Surrogate-model predictions

yttrium scandate (100) (Pnma) on a copper vanadium selenide (110) (P-43m) substrate was studied in ML-predicted r²SCAN+rVV10, where its interface separation energy equals 1 J/m².
Within ML-predicted r²SCAN+rVV10, F-43m NiMnSb(100) on P63/mmc InGaO3(11-20) (remark: this method failed a lab check: work of separation) is found to have an interface separation energy of 2.3 J/m².
P4/mbm Nb3Si2(100) on Cmc21 WP2(021) was studied in ML-predicted r²SCAN+rVV10, where its interface separation energy equals 3.5 J/m².
RuAl(110) on B-ended MgB2(0001) (aluminium diboride structure) was studied in ML-predicted r²SCAN+rVV10 (remark: this method has passed no lab check, and failed one on pairs that react), where its work of interfacial separation per unit area equals 5.1 J/m².
Within ML-predicted r²SCAN+rVV10, Nb3B2(111) (P4/mbm) on a neodymium oxysulfide (0001) (P-3m1) substrate (remark: this method failed a lab check: work of separation) is found to have an interface separation energy of 1.9 J/m².
Ba2Nb5O9(001) (P4/mmm) on an Ir2Si(001) (Pnma) substrate was studied in ML-predicted r²SCAN+rVV10, where its interface separation energy equals 1.9 J/m².
Within ML-predicted r²SCAN+rVV10, Ti3AlN(100) (Pm-3m) on a beryllium telluride (100) (F-43m) substrate (remark: this method failed a lab check: work of separation) is found to have an interface separation energy of 2 J/m².
Within ML-predicted r²SCAN+rVV10, magnesium(0001) (P6_3/mmc) on a K3OI(100) (Pm-3m) substrate (remark: this method failed a lab check: work of separation) is found to have an interface separation energy of 1 J/m².
trinickel boride (010) (Pnma) on a VRh3(100) (Pm-3m) substrate was studied in ML-predicted r²SCAN+rVV10, where its interface separation energy equals 5.4 J/m².
Within ML-predicted r²SCAN+rVV10, Fm-3m LaBi(100) on I41/a SrZnF4(001) (remark: this method failed a lab check: work of separation) is found to have an interface separation energy of 0.9 J/m².
Within ML-predicted r²SCAN+rVV10, Ti5Te4(100) (I4/m) on a LuMg(110) (Pm-3m) substrate is found to have an interface separation energy of 1.2 J/m².
strontium zinc oxide (100) (Pnma) on a titanium dioxide (101) (I4_1/amd) substrate was studied in ML-predicted r²SCAN+rVV10, where its interface separation energy equals 0.8 J/m².
ErMg(111) (Pm-3m) on an YbPd(110) (Pm-3m) substrate was studied in ML-predicted r²SCAN+rVV10, where its interface separation energy equals 2.3 J/m².
Within ML-predicted r²SCAN+rVV10, Pm-3m CuAu3(100) on P42/mnm MgF2(100) (remark: this method failed a lab check: work of separation) is found to have an interface separation energy of 0.4 J/m².
Within ML-predicted r²SCAN+rVV10, nickel(110) (Fm-3m) on an AgLaOS(001) (P4/nmm) substrate (remark: this method failed a lab check: work of separation) is found to have an interface separation energy of 2.3 J/m².
Within ML-predicted r²SCAN+rVV10, strontium fluoride (111) (Fm-3m) on a hafnium trisulfide (001) (P2_1/m) substrate is found to have an interface separation energy of 0.3 J/m².
LuRh2(110) (Fd-3m) on a gold(100) (Fm-3m) substrate was studied in ML-predicted r²SCAN+rVV10, where its interface separation energy equals 3.4 J/m².
Within ML-predicted r²SCAN+rVV10, iridium(111) (Fm-3m) on a digallium pentatelluride (100) (I4/m) substrate (remark: this method failed a lab check: work of separation) is found to have an interface separation energy of 1.7 J/m².
RbLaO2(0001) (R-3m) on an ErAuSn(110) (F-43m) substrate was studied in ML-predicted r²SCAN+rVV10, where its interface separation energy equals 0.4 J/m².
calcium stannate (010) (Pnma) on a palladium diselenide (001) (Pbca) substrate was studied in ML-predicted r²SCAN+rVV10, where its interface separation energy equals 0.7 J/m².
Within ML-predicted r²SCAN+rVV10, HoHg(100) (Pm-3m) on an alumina(11-23) (R-3c) substrate (remark: this method failed a lab check: work of separation) is found to have an interface separation energy of 2.6 J/m².
molybdenum(110) (Im-3m) on a PrPt2(110) (Fd-3m) substrate was studied in ML-predicted r²SCAN+rVV10, where its interface separation energy equals 3.8 J/m².
boron subarsenide (10-11) (R-3m) on a carbon(110) (Fd-3m) substrate was studied in ML-predicted r²SCAN+rVV10, where its interface separation energy equals 3.5 J/m².
Within ML-predicted r²SCAN+rVV10, copper aluminum ditelluride (110) (I-42d) on a strontium fluoride (110) (Fm-3m) substrate is found to have an interface separation energy of 0.7 J/m².
zinc diphosphide (001) (P4_32_12) on a potassium bromide (100) (Fm-3m) substrate was studied in ML-predicted r²SCAN+rVV10, where its interface separation energy equals 0.2 J/m².
I-4 Ni3P(110) on Fm-3m PbS(100) was studied in ML-predicted r²SCAN+rVV10 (remark: this method failed a lab check: work of separation), where its interface separation energy equals 1.3 J/m².
Zr-terminated calcium zirconate (010) with a potassium(110) overlayer was studied in ML-predicted r²SCAN+rVV10 (remark: this method failed a lab check: a work of adhesion's change between two substrates), where its work of interfacial separation per unit area equals 0.6 J/m².
P21/m Ir4Si5(001) on C2/m CoGe(001) was studied in ML-predicted r²SCAN+rVV10, where its interface separation energy equals 3.9 J/m².
Within ML-predicted r²SCAN+rVV10, gallium germanium telluride (0001) (R-3m) on an Y3GaO6(110) (Cmc2_1) substrate is found to have an interface separation energy of 0.4 J/m².
Within ML-predicted r²SCAN+rVV10, magnesium orthogermanate (110) (Fd-3m) on a barium stannate (110) (Pm-3m) substrate is found to have an interface separation energy of 3.3 J/m².
Within ML-predicted r²SCAN+rVV10, P63/mmc LiO(0001) on Pnma TcP3(100) is found to have an interface separation energy of 3.4 J/m².
Within ML-predicted r²SCAN+rVV10, magnesium phosphide (110) (Ia-3) on a boron arsenide (110) (F-43m) substrate is found to have an interface separation energy of 1.1 J/m².